Estimates, from a fitted model

# ML-estimated atomic volume Ω [Å³/atom]
Cs2Mg(CO3)2: 15.5
TaCoO₄: 10.9
Ca₂PBr (R3̄m, No. 166): 27
Na₂H₅C₆SClO₅: 12.0
CuPbF₆: 13.8
CdAs₂Se₁₈N₁₂O₆F₁₂: 19.8
SrH₂O₂: 12.0
La₃Hg₂Ni₂OF₁₅: 13.7
MnIrTe: 20
Ba₂Eu₂ZnWO₈ (Pnma, No. 62): 15.2
Y₂CoSnO₆ (P2₁/c, No. 14): 12.2
Y₂Cu₃Si₅: 16.3
Na₂Mg₅H₈F₈O₆: 9.4
CsBAl₃O₆F: 14.0
Ba₀.₁₃Cs₀.₈₇Fe₂S₃: 25
AgReO₂F₄ (P4̄2₁m, No. 113): 14.6